Within ML-r2SCAN, Y3RhLi2 in P4/mmm is found to have an ε2 at 1.5 eV excluding the intraband (Drude) term of 13.2.
Within ML-r2SCAN+U shifted to the HSE06 gap, BaV(PO4)2 in C2/m is found to have an estimated energy difference ΔE (absorption onset minus band gap) of 0.175 eV.
CrBrF6 in R-3 was studied in ML-HSE06, where its normal-incidence reflectance below the band gap equals 0.0583.
V5O4(AlO3)2 in P2_12_12 was studied in ML-r2SCAN+U shifted to the HSE06 gap, where its long-wavelength refractive index equals 2.31.
Within ML-r2SCAN+rVV10, BiSb3Te6 in Pm (T = 300 K) is found to have a heat capacity at constant volume (Cv) of 1.19 MJ/(m³ K).
Within ML-r2SCAN+U shifted to the HSE06 gap, Sr3NbCo4F18 in P4/mmm is found to have a long-wavelength birefringence of 0.0158.
Within ML-r2SCAN, BaAlSn2 in P2_1/m is found to have a vl of 3.55 km s⁻¹.
orthorhombic Pb2OClF (001) with a monoclinic Ba2Bi2O5 (100) overlayer was studied in ML-r2SCAN+rVV10 with HSE06 band edges, where its CBO (film relative to the substrate) equals 0.16 eV.
Within ML-r2SCAN, La2Pt4Ga3Bi in P-4m2 is found to have a resistivity–mean free path product along the best axis of 11.4 ×10⁻¹⁶ Ω m².
Within ML-r2SCAN + SOC, Ba16Ra24Sb25Br3Cl2 in P1 is found to have a r²SCAN bandgap including SOC of 0.73 eV.
Within ML-r2SCAN, La4Y2In3Pt2 in P2/m is found to have a localized surface plasmon resonance quality factor −ε1/ε2 at 633 nm of 0.25.
InIr3Ge7 in R-3c was studied in ML-r2SCAN, where its vibrational contribution to the free energy at 50 K equals 28.5 meV atom⁻¹.
Ba2LaInTe5 in Cmc2_1 was studied in ML-r2SCAN+rVV10, where its estimated smallest direct gap equals 1.00 eV.
Ca2Pd3AgSi4 in P-4m2 was studied in ML-r2SCAN, where its elastic modulus equals 104 GPa.
Within ML-r2SCAN, NiIn2S4 in Fd-3m is found to have a stiffness matrix element C44 of 41.1 GPa.
UMn2Ni3Ag2O10 in R3 was studied in ML-r2SCAN+U, where its ΔHf (incl. SOC) equals -1.70 eV atom⁻¹.